Machine-learning estimates, not calculations

| compound | functional | remark | result |
|---|---|---|---|
| C2/c Ta6S(001) on P-31m BaSb2O6(10-11) | surrogate r2SCAN+rVV10 | this method failed a lab check: work of separation | work of interfacial separation 4.09 J/m² |
| Cmcm MgTi2O5(110) on Fm-3m SrO(100) | surrogate r2SCAN+rVV10 | - | work of interfacial separation 1.07 J/m² |
| Pca21 HfO2(100) on Pnma SrCaSn(100) | surrogate r2SCAN+rVV10 | - | work of interfacial separation 1.05 J/m² |
| Mg(0001)/WO3(−101) interface | surrogate r2SCAN+rVV10 | this method failed a lab check: a work of adhesion's change between two substrates | work of separation (WoS) 1.66 J/m² |
| cubic TiIr3(111)/rhombohedral La4Ti3O12(01-12) interface | surrogate r2SCAN+rVV10 | this method failed a lab check: work of separation | work of interfacial separation 1.81 J/m² |
| rhombohedral Ni3C(11-23)/β-W(100) interface | surrogate r2SCAN+rVV10 | - | work of interfacial separation 5.51 J/m² |
| C15 YPt2(110)/cubic LaCd(110) interface | surrogate r2SCAN+rVV10 | - | work of interfacial separation 2.92 J/m² |
| trigonal HfTe2(0001)/tetragonal CoPt(101) interface | surrogate r2SCAN+rVV10 | - | work of interfacial separation 0.98 J/m² |
| L12 VRh3(100)/tetragonal NbAs(001) interface | surrogate r2SCAN+rVV10 | - | work of interfacial separation 4.81 J/m² |
| Cu(111) on S-ended Ti2SC(0001) (211 MAX structure) | surrogate r2SCAN+rVV10 | this method has passed no lab check, and failed one on pairs that react | work of separation (WoS) 1.82 J/m² |
| cubic RuAl(100)/fcc Co(110) interface | surrogate r2SCAN+rVV10 | - | work of interfacial separation 4.29 J/m² |
| hexagonal Zn(0001)/orthorhombic Ir3Si4(100) interface | surrogate r2SCAN+rVV10 | - | work of interfacial separation 2.09 J/m² |
| Ce(111)/V-ended V3Si(111) interface | surrogate r2SCAN+rVV10 | this method has passed no lab check, and failed one on pairs that react | work of separation (WoS) 3.19 J/m² |
| hexagonal Tc(0001)/orthorhombic Mo2C(010) interface | surrogate r2SCAN+rVV10 | - | work of interfacial separation 5.15 J/m² |
| bcc K(111)/cubic LuS(100) interface | surrogate r2SCAN+rVV10 | - | work of interfacial separation 0.33 J/m² |
| I4/mmm In(001) on I4/m Zr5Te4(110) | surrogate r2SCAN+rVV10 | - | work of interfacial separation 0.98 J/m² |
| γ-Bi2MoO6(100)/cubic NaCl(100) interface | surrogate r2SCAN+rVV10 | - | work of interfacial separation 0.47 J/m² |
| fluorite-type NiSi2(111)/cubic NaCl(100) interface | surrogate r2SCAN+rVV10 | this method failed a lab check: work of separation | work of interfacial separation 0.28 J/m² |
| P-3m1 ZrS2(0001) on Pn-3m SiC2N4(111) | surrogate r2SCAN+rVV10 | - | work of interfacial separation 0.44 J/m² |
| monoclinic HfS3(001)/SiO2(001) (I-42d) interface | surrogate r2SCAN+rVV10 | - | work of interfacial separation 0.3 J/m² |
| γ′-Cu3Al(100)/orthorhombic RuSb2(010) interface | surrogate r2SCAN+rVV10 | this method failed a lab check: work of separation | work of interfacial separation 1.78 J/m² |
| P63/mmc V2GaC(10-10) on P4/nmm BaHCl(001) | surrogate r2SCAN+rVV10 | this method failed a lab check: work of separation | work of interfacial separation 0.37 J/m² |
| fluorite-type PtIn2(111)/hexagonal InGaO3(10-10) interface | surrogate r2SCAN+rVV10 | this method failed a lab check: work of separation | work of interfacial separation 1.11 J/m² |
| Fm-3m Co2MnGe(110) on Cmce CoGe2(111) | surrogate r2SCAN+rVV10 | - | work of interfacial separation 2.96 J/m² |
| hexagonal Be(0001)/tetragonal VNi3(001) interface | surrogate r2SCAN+rVV10 | - | work of interfacial separation 4.58 J/m² |
| tetragonal KAlF4(001)/layered LiNbO2(0001) interface | surrogate r2SCAN+rVV10 | - | work of interfacial separation 1.08 J/m² |
| rhombohedral KYS2(0001)/trigonal La2O2S(0001) interface | surrogate r2SCAN+rVV10 | - | work of interfacial separation 0.33 J/m² |
| hexagonal Dy(0001)/orthorhombic Cu3Sn(021) interface | surrogate r2SCAN+rVV10 | - | work of interfacial separation 2.66 J/m² |
| orthorhombic Nb2B3(010)/cubic CsBr(110) interface | surrogate r2SCAN+rVV10 | this method failed a lab check: work of separation | work of interfacial separation 0.54 J/m² |
| tetragonal Ag2BaGeS4(001)/cubic BaTe(100) interface | surrogate r2SCAN+rVV10 | - | work of interfacial separation 0.59 J/m² |
| rhombohedral KSmS2(10-14)/tetragonal CdSnAs2(110) interface | surrogate r2SCAN+rVV10 | - | work of interfacial separation 0.49 J/m² |
| I-42d CuGaS2(110) on Pnma LaYO3(100) | surrogate r2SCAN+rVV10 | - | work of interfacial separation 1.06 J/m² |